Machine-learning estimates, not calculations

estimated r²SCAN+rVV10 predicts that a film of tetragonal Ba2ZrO4(110) on monoclinic YTaO4(001) has a work per unit area to separate the interface into two free surfaces of 1.64 J m⁻².
estimated r²SCAN+rVV10 predicts that CuPd(110) on TaN(110) (rock salt type) (remark: this method has passed no lab check, and failed one on pairs that react) has a reversible work per unit area to separate the interface into two free surfaces of 3.8 J m⁻².
estimated r²SCAN+rVV10 predicts that a film of NiAs-type RhTe(10-10) on cubic BaSnO3(110) (remark: this method failed a lab check: work of separation) has a work per unit area to separate the interface into two free surfaces of 0.76 J m⁻².
estimated r²SCAN+rVV10 predicts that a film of tetragonal VNi3(101) on monoclinic Sr2Ru3O10(10-1) has a work per unit area to separate the interface into two free surfaces of 5.31 J m⁻².